Formula	Symmetry	Method	Result
Mo3P4	Pnnm	ML-r2SCAN	site magnetic moment (max.) 0.5 μB
orthorhombic ZnRb2I4	Pnma, No. 62	ML-r2SCAN	ρ_calc 4.0 g cm⁻³
X1-Lu2SiO5	-	ML-HSE06	electronic polarisability 10 Å³ per formula unit
orthorhombic GaSc3O6	Cmc21, No. 36	ML-r²SCAN shifted to the HSE06 gap	predicted absorption onset relative to the band gap 0.23 eV